Values estimated by a neural network for possibly hypothetical materials (not first-principles results).

When amorphous SiO<sub>2</sub>/HfO<sub>2</sub> with a mixed-oxide dipole layer (75% Sr, 25% Gd) is calculated with ML-DFT-r2SCAN (remark: a learned potential made the glass; this method failed a lab check; the HfO2 is largely crystalline), the threshold shift is -1.007 V.
When amorphous SiO<sub>2</sub>/HfO<sub>2</sub> with a mixed-oxide dipole layer (50% Sm, 50% Te) is calculated with ML-DFT-r2SCAN (remark: a learned potential made the glass; this method failed a lab check; the HfO2 is largely crystalline), the threshold shift is -0.532 V.
When amorphous SiO<sub>2</sub>/HfO<sub>2</sub> with a mixed-oxide dipole layer (50% La, 50% Sm) is calculated with ML-DFT-r2SCAN (remark: a learned potential made the glass; this method failed a lab check; the HfO2 is largely crystalline), the threshold shift is -0.580 V.
When amorphous SiO<sub>2</sub>/HfO<sub>2</sub> with a mixed-oxide dipole layer (75% Sc, 25% Na) is calculated with ML-DFT-r2SCAN (remark: a learned potential made the glass; this method failed a lab check; the HfO2 is largely crystalline), the threshold shift is -0.622 V.
When amorphous SiO<sub>2</sub>/HfO<sub>2</sub> with a mixed-oxide dipole layer (50% Mo, 50% Ga) is calculated with ML-DFT-r2SCAN (remark: a learned potential made the glass; this method failed a lab check; the HfO2 is largely crystalline), the threshold shift is -0.017 V.
When amorphous SiO<sub>2</sub>/HfO<sub>2</sub> with a mixed-oxide dipole layer (75% Ge, 25% Sn) is calculated with ML-DFT-r2SCAN (remark: a learned potential made the glass; this method failed a lab check; the HfO2 is largely crystalline), the threshold shift is -0.081 V.
When amorphous SiO<sub>2</sub>/HfO<sub>2</sub> with a mixed-oxide dipole layer (50% In, 50% Tm) is calculated with ML-DFT-r2SCAN (remark: a learned potential made the glass; this method failed a lab check; the HfO2 is largely crystalline), the threshold shift is -0.167 V.
We ran ML-DFT-r2SCAN on amorphous SiO<sub>2</sub>/HfO<sub>2</sub> with a mixed-oxide dipole layer (50% Al, 50% Yb) (remark: a learned potential made the glass; this method failed a lab check; the HfO2 is largely crystalline) and found that its threshold shift is -0.084 V.
We ran ML-DFT-r2SCAN on amorphous SiO2/HfO2 with an oxide layer of 75% Ac and 25% Tc (remark: a learned potential made the glass; this method failed a lab check; the HfO2 is largely crystalline) and found that its threshold shift is -0.553 V.
When amorphous SiO2/HfO2 with an oxide layer of 75% Zr and 25% Sc is calculated with ML-DFT-r2SCAN (remark: a learned potential made the glass; this method failed a lab check; the HfO2 is largely crystalline), the threshold shift is -0.087 V.
When amorphous SiO<sub>2</sub>/HfO<sub>2</sub> with a mixed-oxide dipole layer (75% Al, 25% Po) is calculated with ML-DFT-r2SCAN (remark: a learned potential made the glass; this method failed a lab check; the HfO2 is largely crystalline), the threshold shift is -0.397 V.
We ran ML-DFT-r2SCAN on amorphous SiO<sub>2</sub>/HfO<sub>2</sub> with a mixed-oxide dipole layer (75% U, 25% Ta) (remark: a learned potential made the glass; this method failed a lab check; the HfO2 is largely crystalline) and found that its threshold shift is -0.260 V.
We ran ML-DFT-r2SCAN on amorphous SiO<sub>2</sub>/HfO<sub>2</sub> with a mixed-oxide dipole layer (75% Bi, 25% Ba) (remark: a learned potential made the glass; this method failed a lab check; the HfO2 is largely crystalline) and found that its threshold shift is -0.994 V.
We ran ML-DFT-r2SCAN on amorphous SiO<sub>2</sub>/HfO<sub>2</sub> with a mixed-oxide dipole layer (75% P, 25% B) (remark: a learned potential made the glass; this method failed a lab check; the HfO2 is largely crystalline) and found that its threshold shift is -0.428 V.
We ran ML-DFT-r2SCAN on amorphous SiO<sub>2</sub>/HfO<sub>2</sub> with a mixed-oxide dipole layer (75% Zr, 25% P) (remark: a learned potential made the glass; this method failed a lab check; the HfO2 is largely crystalline) and found that its threshold shift is -0.179 V.
We ran ML-DFT-r2SCAN on amorphous SiO<sub>2</sub>/HfO<sub>2</sub> with a mixed-oxide dipole layer (75% Cs, 25% Eu) (remark: a learned potential made the glass; this method failed a lab check; the HfO2 is largely crystalline) and found that its threshold shift is -1.865 V.
We ran ML-DFT-r2SCAN on SiO<sub>2</sub>/HfO<sub>2</sub> (amorphous, oxide dipole layer with W/Yb = 50/50, W + Yb dose: 10.9×10¹⁴ atoms/cm²) (remark: a learned potential made the glass; this method failed a lab check; the HfO2 is largely crystalline) and found that its threshold shift is -0.102 V.
When amorphous SiO<sub>2</sub>/HfO<sub>2</sub> with a mixed-oxide dipole layer (50% In, 50% P) is calculated with ML-DFT-r2SCAN (remark: a learned potential made the glass; this method failed a lab check; the HfO2 is largely crystalline), the threshold shift is -0.257 V.
When amorphous SiO<sub>2</sub>/HfO<sub>2</sub> with a mixed-oxide dipole layer (50% Mo, 50% Sc) is calculated with ML-DFT-r2SCAN (remark: a learned potential made the glass; this method failed a lab check; the HfO2 is largely crystalline), the threshold shift is -0.162 V.
When amorphous SiO<sub>2</sub>/HfO<sub>2</sub> with a mixed-oxide dipole layer (75% Sr, 25% Te) is calculated with ML-DFT-r2SCAN (remark: a learned potential made the glass; this method failed a lab check; the HfO2 is largely crystalline), the threshold shift is -1.024 V.
We ran ML-DFT-r2SCAN on SiO<sub>2</sub>/HfO<sub>2</sub> (amorphous, oxide dipole layer with Al/Sc = 50/50, Al + Sc dose: 10.9×10¹⁴ atoms/cm²) (remark: a learned potential made the glass; this method failed a lab check; the HfO2 is largely crystalline) and found that its threshold shift is -0.018 V.
We ran ML-DFT-r2SCAN on amorphous SiO2/HfO2 with an oxide layer of 50% Sm and 50% Sn (remark: a learned potential made the glass; this method failed a lab check; the HfO2 is largely crystalline) and found that its threshold shift is -0.259 V.
When amorphous SiO2/HfO2 with an oxide layer of 75% Ac and 25% Zr is calculated with ML-DFT-r2SCAN (remark: a learned potential made the glass; this method failed a lab check; the HfO2 is largely crystalline), the threshold shift is -0.507 V.
We ran ML-DFT-r2SCAN on amorphous SiO<sub>2</sub>/HfO<sub>2</sub> with a mixed-oxide dipole layer (75% Nb, 25% Th) (remark: a learned potential made the glass; this method failed a lab check; the HfO2 is largely crystalline) and found that its threshold shift is -0.201 V.
When amorphous SiO<sub>2</sub>/HfO<sub>2</sub> with a mixed-oxide dipole layer (50% Lu, 50% Y) is calculated with ML-DFT-r2SCAN (remark: a learned potential made the glass; this method failed a lab check; the HfO2 is largely crystalline), the threshold shift is -0.312 V.
We ran ML-DFT-r2SCAN on amorphous SiO2/HfO2 with an oxide layer of 50% Gd and 50% Mo (remark: a learned potential made the glass; this method failed a lab check; the HfO2 is largely crystalline) and found that its threshold shift is -0.275 V.
We ran ML-DFT-r2SCAN on amorphous SiO<sub>2</sub>/HfO<sub>2</sub> with a mixed-oxide dipole layer (75% Rb, 25% Sc) (remark: a learned potential made the glass; this method failed a lab check; the HfO2 is largely crystalline) and found that its threshold shift is -1.669 V.
When SiO<sub>2</sub>/HfO<sub>2</sub> (amorphous, oxide dipole layer with Ag/Lu = 50/50, Ag + Lu dose: 3.6×10¹⁴ atoms/cm²) is calculated with ML-DFT-r2SCAN (remark: a learned potential made the glass; this method failed a lab check; the HfO2 is largely crystalline), the threshold shift is -0.804 V.
We ran ML-DFT-r2SCAN on amorphous SiO<sub>2</sub>/HfO<sub>2</sub> with a mixed-oxide dipole layer (50% Nd, 50% Pa) (remark: a learned potential made the glass; this method failed a lab check; the HfO2 is largely crystalline) and found that its threshold shift is -0.291 V.
When amorphous SiO2/HfO2 with an oxide layer of Sr, at 10.9×10¹⁴ cations/cm² is calculated with ML-DFT-r2SCAN (remark: a learned potential made the glass; this method failed a lab check; the HfO2 is largely crystalline), the threshold shift is -1.148 V.
When amorphous SiO<sub>2</sub>/HfO<sub>2</sub> with a mixed-oxide dipole layer (75% Cs, 25% Tl) is calculated with ML-DFT-r2SCAN (remark: a learned potential made the glass; this method failed a lab check; the HfO2 is largely crystalline), the threshold shift is -2.006 V.
We ran ML-DFT-r2SCAN on amorphous SiO<sub>2</sub>/HfO<sub>2</sub> with a mixed-oxide dipole layer (75% Dy, 25% W) (remark: a learned potential made the glass; this method failed a lab check; the HfO2 is largely crystalline) and found that its threshold shift is -0.265 V.